Machine-learning estimates, not calculations

Q: What does ML-predicted HSE06 give for the Zn(In)-F(P) associate in ZB InP?
A: The pair binding energy (EF at midgap, positive = bound) is 1.06 eV.

Task: estimate the ML-HSE06 result for the Ni(i)-Zr(Al) associate in alpha-Al2O3 [#167].
Answer: pair binding energy (EF at the VBM, positive = bound) -1.38 eV

Q: What does estimated HSE06 give for the Ti(Hf)-Fe(Hf) associate in polar orthorhombic HfO2 [#29]?
A: The pair binding energy (neutral pair from neutral constituents, positive = bound) is 0.16 eV.